Every entry in this file is a machine-learned estimate of what the listed functional would return, not a calculated or measured result. Some random noise has been added.

Using estimated HSE06, we find that the association energy (energy released on pairing, with all species neutral) for the Fe-on-Ti substitution with B substituting for Ti as its nearest neighbour in SrTiO3 is about 0.49 eV.
For the nearest-neighbour configuration of a vacancy on the Sb sublattice and H at a site normally held by Sb in zinc-blende GaSb, the estimated HSE06 neutral complex binding energy is 1.5 eV.
Going by estimated HSE06, the binding energy (separated minus paired, all defects neutral) for an interstitial Ru atom and the Co-on-Si substitution in adjacent positions in the ZrSiO4 (I41/amd) lattice should be 5.23 eV.
The pair binding energy (energy of the isolated neutral defects minus that of the neutral pair) for a defect pair in ZrSiO4 (I41/amd) with the Ta interstitial next to a single Al atom replacing Si, according to estimated HSE06, is about 6.1 eV.
